# Properties predicted by machine learning for known or invented materials (not first-principles results)

Q: What does ML-DFT-r2SCAN give for orthorhombic La3ScC (lanthanum scandium carbide) (C222_1)?
A: The unscreened plasma frequency ω_p from the r²SCAN functional is 1.91 eV.

Task: estimate the ML-DFT-r2SCAN result for amorphous silicon magnesium lanthanum oxynitride (Si0.51Mg0.3La0.19O0.642N0.642) (remark: a learned potential made the glass).
Answer: static relative permittivity ε_r 12.9

Q: What does ML-r²SCAN+rVV10 give for monoclinic Ba6Si2OS (P2_1/c)?
A: The effective mass (holes) is 0.89 mₑ.

Task: estimate the ML-DFT-r2SCAN result for monoclinic Rb2Hg(CO3)2 (C2/m).
Answer: optical permittivity ε_opt 2.96

Task: estimate the ML-DFT-HSE06 result for orthorhombic LiGa5Se8 (lithium gallium selenide) (Cmc2_1).
Answer: predicted E_gap 1.94 eV

Task: estimate the ML-DFT-r2SCAN result for tetragonal lithium zinc arsenide (LiZnAs) (P4/nmm).
Answer: high-frequency dielectric constant ε_∞ (r2SCAN) 10.2

Q: What does ML-r²SCAN+rVV10 give for monoclinic SiC6P2H18Cl4 (P2_1/c)?
A: The electron effective mass m* is 1.95 mₑ.

Task: estimate the ML-r²SCAN with HSE06 band edges result for YNi3 in contact with SiGe (110) (remark: this method failed a lab check).
Answer: n-type Schottky barrier height 0.58 eV

Task: estimate the ML-r²SCAN with HSE06 band edges result for Tl on Ba's site in BaF2 (Fm-3m) (in the growth that favours it most) (remark: further charges may be stable).
Answer: formation energy ΔE_f with the Fermi level at the center of the bandgap 0.79 eV

Q: What does ML-r²SCAN+rVV10 give for monoclinic La6In4Sb3AsSe6 (Cm)?
A: The rigidity modulus is 30.9 GPa.

Q: What does ML-DFT-r2SCAN give for tetragonal K3Ca2I2F5 (I4/mmm)?
A: The electron effective mass m* is 0.44 mₑ.

Q: What does ML-r²SCAN+rVV10 give for orthorhombic AcI2Br (Cmcm)?
A: The effective mass (holes) is 1.21 mₑ.

Task: estimate the ML-r²SCAN, quasi-harmonic to first order result for orthorhombic CsCuZnTe2 (cesium copper zinc telluride) (Pna2_1).
Answer: direction-averaged linear expansion coefficient α_L(300 K) computed with the r2SCAN functional 21.9 ppm/K

Task: estimate the ML-DFT-r2SCAN result for the (10-12) surface plane of hexagonal Sc2TlC (scandium thallium carbide) (P6_3/mmc).
Answer: work function Φ 3.06 eV

Q: What does ML-r²SCAN+rVV10 give for amorphous Ti0.58La0.25Hf0.17O1.88 (remark: a learned potential made the glass)?
A: The E-modulus is 112 GPa.

Task: estimate the ML-r²SCAN+rVV10 result for amorphous Si62Mo23Sc15 oxide (remark: a learned potential made the glass).
Answer: mass density ρ_m 3.07 g/cc

Task: estimate the ML-r²SCAN+rVV10 result for CuAu (101) in contact with CoSi2 (111) (fluorite type) (remark: this method failed a lab check).
Answer: separation work 2.78 J/m^2

Task: estimate the ML-PBEsol+U result for monoclinic Cu3Ge16O34 (Cm) (remark: without LO-TO splitting).
Answer: highest optical phonon frequency at Γ 878 cm^-1

Task: estimate the ML-DFT-r2SCAN result for orthorhombic K2LiFeO3 (potassium lithium iron oxide) (Cmme) (remark: without LO-TO splitting).
Answer: highest optical phonon frequency at Γ 721 cm^-1

Task: estimate the ML-r²SCAN with HSE06 band edges result for vanadium-site antimony (Sb_V) in tetragonal yttrium orthovanadate (YVO4) (I4_1/a) (remark: further charges may be stable).
Answer: transition level ε(-1/0) measured from the VBM 4.28 eV

Task: estimate the ML-HSE06 with spin–orbit coupling result for the InxGa1−xAs (x = 0.5)/In0.4375Al0.5625As0.375P0.625 heterojunction, (001) orientation, at the in-plane lattice constant of InP (remark: this method failed a lab check).
Answer: conduction band step from In0.5Ga0.5As to In0.4375Al0.5625As0.375P0.625 0.68 eV

Task: estimate the ML-DFT-r2SCAN result for Ag3Sn on AlN(000-1).
Answer: specific interfacial energy 1.82 J/m^2

Q: What does ML-r²SCAN+rVV10 give for tetragonal Y3BiMgSe3 (yttrium bismuth magnesium selenide) (P4/mmm)?
A: The E_f is -1.61 eV/atom.

Q: What does ML-r²SCAN+rVV10 give for amorphous Ge0.41Zn0.35Si0.18In0.06O1.62 (remark: a learned potential made the glass)?
A: The E-modulus is 72 GPa.

Q: What does ML-DFT-HSE06 give for tetragonal Gd6H2BrCl3O6 (P4mm)?
A: The predicted E_gap is 4.65 eV.

Q: What does ML-r²SCAN with HSE06 band edges give for TiRh3 in contact with SiGe (001) (remark: this method failed a lab check)?
A: The n-type Schottky barrier height is 0.73 eV.

Task: estimate the ML-r²SCAN+rVV10 result for amorphous aluminum hafnium silicon oxynitride (Al0.38Hf0.35Si0.27O0.191N1.08) (remark: a learned potential made the glass).
Answer: ΔE_f -1.67 eV/atom

Task: estimate the ML-r²SCAN with HSE06's shift result for amorphous Ge0.6Se0.22S0.18 (remark: a learned potential made the glass; this method failed a lab check).
Answer: predicted Tauc band gap 0.60 eV

Task: estimate the ML-r²SCAN+rVV10 result for amorphous Pb0.59Nb0.18Al0.15Hf0.08O1.43 (remark: a learned potential made the glass).
Answer: ΔE_f -2.23 eV/atom

Q: What does ML-DFT-r2SCAN give for the (01-12) surface plane of trigonal Hf2Ti6In4N5 (hafnium titanium indium nitride) (P-3m1)?
A: The work function Φ is 3.61 eV.

Q: What does ML-r²SCAN+rVV10 give for the (0 0 1) surface plane of monoclinic TlOsOBr4 (C2/m)?
A: The surface energy is 0.20 J/m^2.

Q: What does ML-r²SCAN+rVV10 give for monolayer MoSi2N4 on NbSe2?
A: The unrelaxed work of adhesion is 0.30 J/m^2.